Values estimated by a neural network for materials that may not exist.

1. HfO5Sr2Zn [Cmc21, no. 36]: ML-r2SCAN maximum squared thickness-shear coupling factor 7.4 %
2. Zn2SnSiP4 [I-42m]: ML-r2SCAN maximum squared thickness-shear coupling factor 0.0 %
3. ZnP2N4 [I-4]: ML-r2SCAN maximum squared thickness-shear coupling factor 1.0 %
4. CaLa2O6Si [R3, no. 146]: ML-r2SCAN maximum squared thickness-shear coupling factor 10.5 %
5. Ba2MgP2 [Cmc21, no. 36]: ML-r2SCAN+rVV10 and r2SCAN maximum squared thickness-shear coupling factor 4.3 %
6. C16Mo4Si5 [P1, no. 1]: ML-r2SCAN+U and PBEsol+U maximum squared thickness-shear coupling factor 0.6 %
7. ErRb2Se6YZn2 [P21, no. 4]: ML-r2SCAN+rVV10 and r2SCAN maximum squared thickness-shear coupling factor 0.4 %
8. GeOS2Sr [P212121, no. 19]: ML-r2SCAN maximum squared thickness-shear coupling factor 1.0 %
9. As8Nb7Ru7SiY [F-43m, no. 216]: ML-r2SCAN maximum squared thickness-shear coupling factor 0.6 %
10. BiMg2ScO6 [R3]: ML-r2SCAN maximum squared thickness-shear coupling factor 0.9 %
11. AlOF (aluminum oxyfluoride) [Cc, no. 9]: ML-r2SCAN+rVV10 and r2SCAN maximum squared thickness-shear coupling factor 2.3 %
12. La3AgSnS7 [P63]: ML-r2SCAN maximum squared thickness-shear coupling factor 10.5 %
13. Y3SbS6 [Cmc21]: ML-r2SCAN+rVV10 and r2SCAN maximum squared thickness-shear coupling factor 2.0 %
14. GaTaO4 (gallium tantalate) [C2, no. 5]: ML-r2SCAN maximum squared thickness-shear coupling factor 6.1 %
15. Rb2Bi2(TeO3)3Cl2 [P321]: ML-r2SCAN maximum squared thickness-shear coupling factor 6.1 %
16. NaHoF4 [C2]: ML-r2SCAN maximum squared thickness-shear coupling factor 2.5 %